{"formula": "Ba₂Na₃CaAs₃", "sg": "No. 6", "xc": "ML-r2SCAN and r2SCAN+rVV10", "high-frequency dielectric constant ε∞": 7.62}
{"formula": "NbO on Si(001), with segregated Ga", "xc": "ML-r2SCAN with HSE06 band edges", "remark": "this method failed a lab check", "ΦBn [eV]": 0.49}
{"formula": "Nb(110) on NbN(001) (rock salt structure)", "xc": "ML-r2SCAN+rVV10", "remark": "this method failed a lab check", "work of separation [J/m²]": 3.21}
{"formula": "BaAu₄Ge₁₂", "sg": "No. 204", "xc": "ML-r2SCAN", "bulk modulus B0 [GPa]": 83}
{"formula": "F-43m AlSb(110) on P41212 Ti5Si4(001)", "xc": "ML-r2SCAN+rVV10", "remark": "this method failed a lab check", "work of separation [J/m²]": 1.82}
{"formula": "AuCu on Si(111), with segregated Pd", "xc": "ML-r2SCAN with HSE06 band edges", "remark": "this method failed a lab check", "ΦBn [eV]": 0.68}
{"formula": "NaLiS3", "sg": "P-1", "case": "Na on Li's site, in the growth that favours it most", "xc": "ML-r2SCAN with HSE06 band edges", "remark": "further charges may be stable", "formation energy with the Fermi level at midgap [eV]": 0.09}
{"formula": "Eu₆Mg₅Bi", "sg": "No. 65", "xc": "ML-r2SCAN", "bulk modulus B0 [GPa]": 27.1}